- a-TiH (atomic ratio Ti:H = 69:31, mass density 2.362 g cm⁻³): ML-r2SCAN+rVV10 (remark: a learned potential made the glass) formation energy per atom -0.1 eV per atom
- a-Si₂₅.₇P₄.₆Ti₂.₃O₆₇.₄: ML-r2SCAN+rVV10 (remark: a learned potential made the glass) formation energy per atom -2.9 eV per atom